Q: What does ML-r2SCAN meta-GGA give for NbHfSrKO6 (210) in No. 216?
A: The surface energy is 1.38 J/m².

Task: estimate the ML-r2SCAN+rVV10 result for a Mn2Au (110)/CaPtO3 (011) junction (remark: this method failed a lab check).
Answer: work of separation 3.06 J/m²

Q: What does ML-r2SCAN meta-GGA give for NbGd3O7 in No. 20?
A: The mean electron mass is 1.76 electron masses.

Q: What does ML-r2SCAN+U give for CrZnO4 (021) in No. 63?
A: The surface energy is 0.47 J/m².

Task: estimate the ML-HSE06 with spin-orbit coupling result for Cr5InSe8 in No. 12.
Answer: predicted band gap 0.74 eV

Q: What does ML-r2SCAN+U give for NiMn4O5 in I4/m?
A: The predicted band gap is 2.08 eV.

Task: estimate the ML-G0W0 with spin-orbit coupling result for Ga2B14SeS7O16 in No. 164.
Answer: predicted band gap 5.05 eV

Task: estimate the ML-r2SCAN meta-GGA result for amorphous Mg54In24Ga22 oxide (remark: a learned potential made the glass).
Answer: static dielectric constant 12.0

Q: What does ML-r2SCAN meta-GGA give for Bi4PtPdSc2 in No. 38?
A: The energy of formation is -0.54 eV per atom.

Task: estimate the ML-r2SCAN with HSE06's shift result for amorphous Ge23As39Na38 (remark: a learned potential made the glass; this method failed a lab check).
Answer: predicted Tauc gap 1.33 eV

Q: What does ML-r2SCAN+rVV10 give for amorphous As47Ta18Te35 (remark: a learned potential made the glass)?
A: The Young's modulus is 30.9 GPa.

Task: estimate the ML-r2SCAN meta-GGA result for BaGa3Sb2 in C2/m.
Answer: plasma frequency 2.41 eV

Q: What does ML-r2SCAN+D3 give for Te-Sb-Ge glass (14 at.% Sb and 13 at.% Ge, balance Te) (remark: a learned potential made the glass)?
A: The formation energy is 0.05 eV/atom.

Task: estimate the ML-r2SCAN+rVV10 result for AlHfYON glass (14.8 at.% Al, 14.8 at.% Hf, 13.9 at.% Y, 24.9 at.% O and 31.7 at.% N) (remark: a learned potential made the glass).
Answer: Young's modulus 141 GPa

Q: What does ML-HSE06 + SOC give for In0.6875Ga0.3125As0.5P0.5/In0.4375Ga0.5625As on InP(001) (remark: this method failed a lab check)?
A: The hole barrier from the first layer into the second is -0.19 eV.

Q: What does ML-HSE06 hybrid DFT give for ZnHgCo2Se4 in No. 121?
A: The predicted band gap is 1.82 eV.